Calculated results with some random noise added

monoclinic HfO2, N substitutional on O paired with a Si substitutional on Hf; approximate HSE06; pair binding energy for (N_O–Si_Hf)•• from N_O•• + Si_Hf× (> 0 is attractive): 2.13 eV
monoclinic ZrO2 in P2_1/c, C substitutional on O paired with a Cl substitutional on O; approximate HSE06 (remark: a level of C_O–Cl_O may be missing); pair binding energy for neutral pair from neutral constituents (> 0 is attractive): 2.73 eV